Estimated by a model fitted to DFT

Crystal  Theory  Remark  Work of separation W_sep [J/m2]
film of orthorhombic MgB7(010) on orthorhombic ScAlN2(010) [wurtzite (10-10)]  ML-r2SCAN+rVV10  -  2.46
film of trigonal Ti2O(0001) on β-Li3Sb(111)  ML-r2SCAN+rVV10  this method failed a lab check: work of separation  1.48
film of orthorhombic VB(010) on cubic Sc3InN(110)  ML-r2SCAN+rVV10  -  2.49
Pm-3m NdCd(100) on P63/mmc Ta2GaC(0001)  ML-r2SCAN+rVV10  -  3.21
film of rhombohedral RbTbS2(10-14) on rhombohedral KPrO2(0001)  ML-r2SCAN+rVV10  -  0.45
film of tetragonal Pd4S(100) on rhombohedral perovskite LaCuO3(10-14)  ML-r2SCAN+rVV10  -  1.99
film of orthorhombic Pd3Te2(110) on cubic ZnSe(111)B  ML-r2SCAN+rVV10  this method failed a lab check: work of separation  1.13
Y(0001)/baddeleyite-type ZrO2(111) interface  ML-r2SCAN+rVV10  this method failed a lab check: a work of adhesion's change between two substrates  1.93
film of cubic HfPdSn(110) on cubic MgSe2(110)  ML-r2SCAN+rVV10  -  2.43
film of hexagonal VB2(10-12) on tetragonal CoGa3(001)  ML-r2SCAN+rVV10  -  4.14
film of cubic TbHg(111) on orthorhombic SrCO3(001)  ML-r2SCAN+rVV10  this method failed a lab check: work of separation  1.25
film of rhombohedral BaTiF6(01-12) on polar orthorhombic ZrO2(110)  ML-r2SCAN+rVV10  -  1.5
R-3m Ba3V2O8(0001) on R-3c AlF3(01-12)  ML-r2SCAN+rVV10  -  0.31
P63mc BeO(10-10) on R-3c TeO3(11-20)  ML-r2SCAN+rVV10  -  1.39
Ru(0001)/ReB2(11−20) interface  ML-r2SCAN+rVV10  this method has passed no lab check, and failed one on pairs that react  5.46
P63/mmc Mg(10-11) on P63/mmc Ti3SiC2(10-12)  ML-r2SCAN+rVV10  -  2.27
film of orthorhombic Ru5Si3(110) on cubic GaAs(110)  ML-r2SCAN+rVV10  this method failed a lab check: work of separation  2.52
film of body-centered cubic W(110) on monoclinic Ba3As14(011)  ML-r2SCAN+rVV10  this method failed a lab check: work of separation  1.9
film of CrSi2-type TaGe2(10-10) on cubic TlBr(110)  ML-r2SCAN+rVV10  this method failed a lab check: work of separation  1.15
film of full-Heusler Co2FeAl(100) on orthorhombic Y3Ge5(011)  ML-r2SCAN+rVV10  -  3.79
Pnma Ir3Si4(100) on Fd-3m LaRh2(100)  ML-r2SCAN+rVV10  -  3.84
film of hexagonal Zr5Si3(10-10) on tetragonal Ga2Te5(101)  ML-r2SCAN+rVV10  this method failed a lab check: work of separation  2.64
K(110)/CaMoO4(112) interface  ML-r2SCAN+rVV10  this method failed a lab check: a work of adhesion's change between two substrates  0.68